Estimates, from a fitted model

For each compound: ML-estimated band-gap energy [eV]; ML-estimated volume per atom [Å³]
Bi2Cs3Gd3PbSe10: 1.31 32.0
GaLi5Pb2Se6: 1.84 22.6
Cd3.6Hg0.4GeS6Co0.005 [Cc, No. 9]: 2.39 23.6
Ba2O7Sb2: 3.83 14.68
RbScSe6Zr2: 1.12 29.0
Sn0.08Te0.15Pb0.85Se0.92: 0.25 29.3
GeS0.2Te0.8Ti0.01: 0.66 26.2
Ti0.7Zr0.3O2: 3.46 10.85